Machine-learning estimates, not calculations

Calculations on a TaN (11-20) [P-62m]/tetragonal HfH2 (101) stack with ML-predicted r2SCAN+rVV10 yield a work of separation of 3.11 J/m2. With ML-predicted r2SCAN+rVV10, we obtain for a cubic V (100)/cubic RuGe (100) stack (remark: this method failed a lab check: work of separation) a work of separation of 4.43 J/m2. With ML-predicted r2SCAN+rVV10, we obtain for a hexagonal NbSe2 (0001)/hexagonal Pt2Si3 (0001) stack a work of separation of 1.25 J/m2. With ML-predicted r2SCAN+rVV10, we obtain for an orthorhombic AuSn4 (001)/cubic NaH (100) stack (remark: this method failed a lab check: work of separation) a work of separation of 0.45 J/m2. With ML-predicted r2SCAN+rVV10, we obtain for a cubic NbIr3 (110)/orthorhombic SrHfO3 (010) stack (remark: this method failed a lab check: work of separation) a work of separation of 2.44 J/m2. With ML-predicted r2SCAN+rVV10, we obtain for P6/mmm ZrB2(10-11) on Fm-3m Fe3Al(100) a work of separation of 5.04 J/m2. With ML-predicted r2SCAN+rVV10, we obtain for a hexagonal Hf (0001)/cubic TiC (100) stack a work of separation of 3.7 J/m2. Calculations on a cubic SrPd2 (100)/rhombohedral BiI3 (01-12) stack with ML-predicted r2SCAN+rVV10 (remark: this method failed a lab check: work of separation) yield a work of separation of 1.74 J/m2.